Estimated by a model fitted to DFT

Pd3B(001) [Pnma] on a FeP2(001) [Pnnm] substrate
functional: ML-predicted r²SCAN+rVV10
remark: this method failed a lab check: work of separation
work of interfacial separation: 2.87 J m-2

Fm-3m HfN(100) on I4/m Ga2Te5(101)
functional: ML-predicted r²SCAN+rVV10
remark: this method failed a lab check: work of separation
work of interfacial separation: 1.39 J m-2

CuAu3(111) [Pm-3m] on a Pt2Ge(11-21) [P-62m] substrate
functional: ML-predicted r²SCAN+rVV10
work of interfacial separation: 2.48 J m-2

Immm V3B4(001) on R-3m Bi4Se3(0001)
functional: ML-predicted r²SCAN+rVV10
work of interfacial separation: 2.28 J m-2

ScF3(110) [Pm-3m] on an Al2O3(100) [C2/m] substrate
functional: ML-predicted r²SCAN+rVV10
work of interfacial separation: 0.88 J m-2

YScO3(100) [Pnma] on a NdScO3(100) [Pnma] substrate
functional: ML-predicted r²SCAN+rVV10
work of interfacial separation: 3.11 J m-2

VFeSb(110) [F-43m] on a Sr3As4(110) [Fdd2] substrate
functional: ML-predicted r²SCAN+rVV10
work of interfacial separation: 1.99 J m-2

Ta2C(0001) [P-3m1] on a ZnO(0001)A [P63mc] substrate
functional: ML-predicted r²SCAN+rVV10
remark: this method failed a lab check: work of separation
work of interfacial separation: 4.28 J m-2

La(100) [Fm-3m] on a Ca(100) [Fm-3m] substrate
functional: ML-predicted r²SCAN+rVV10
work of interfacial separation: 1.14 J m-2

ZnS(110) [F-43m] on a SrN2O6(110) [Pa-3] substrate
functional: ML-predicted r²SCAN+rVV10
work of interfacial separation: 0.34 J m-2

Gd3NbO7(111) [Cmcm] on a FeAs2(010) [Pnnm] substrate
functional: ML-predicted r²SCAN+rVV10
work of interfacial separation: 0.82 J m-2

AuSn4(001) [Ccce] on a Co2AlSi2(11-20) [P-3m1] substrate
functional: ML-predicted r²SCAN+rVV10
work of interfacial separation: 1.76 J m-2

LaS(100) [Fm-3m] on a Hf2Si(211) [I4/mcm] substrate
functional: ML-predicted r²SCAN+rVV10
work of interfacial separation: 1.65 J m-2

HfGe2(010) [Cmcm] on a VRh3(110) [Pm-3m] substrate
functional: ML-predicted r²SCAN+rVV10
work of interfacial separation: 4.62 J m-2

Cd(0001) on an In2O3(01−12) (corundum structure) substrate
functional: ML-predicted r²SCAN+rVV10
remark: this method failed a lab check: a work of adhesion's change between two substrates
work of separation (WoS): 1.02 J m-2

Pd4Se(100) [P-421c] on a W(110) [Im-3m] substrate
functional: ML-predicted r²SCAN+rVV10
work of interfacial separation: 4.94 J m-2

Bi4Si3O12(110) [I-43d] on an IrF3(10-14) [R-3c] substrate
functional: ML-predicted r²SCAN+rVV10
work of interfacial separation: 2.14 J m-2

MnAs(10-10) [P63/mmc] on a ScRh3(100) [Pm-3m] substrate
functional: ML-predicted r²SCAN+rVV10
work of interfacial separation: 3.25 J m-2

ScAl3(110) [Pm-3m] on a ScPt3(110) [Pm-3m] substrate
functional: ML-predicted r²SCAN+rVV10
work of interfacial separation: 5.74 J m-2

Au(001) on RuO2(110) (rutile structure)
functional: ML-predicted r²SCAN+rVV10
remark: this method has passed no lab check, and failed one on pairs that react
work of separation (WoS): 1.35 J m-2

I4/mmm TiAl3(112) on P42/mnm MoO2(100)
functional: ML-predicted r²SCAN+rVV10
work of interfacial separation: 2.68 J m-2

Ge2ON2(100) [Cmc21] on a Ca2GeO4(010) [Pnma] substrate
functional: ML-predicted r²SCAN+rVV10
work of interfacial separation: 2.73 J m-2

PdGe(011) [Pnma] on a Ti2GaC(0001) [P63/mmc] substrate
functional: ML-predicted r²SCAN+rVV10
work of interfacial separation: 3.65 J m-2

AuSn4(110) [Ccce] on a MgSb2O6(001) [P42/mnm] substrate
functional: ML-predicted r²SCAN+rVV10
remark: this method failed a lab check: work of separation
work of interfacial separation: 2.16 J m-2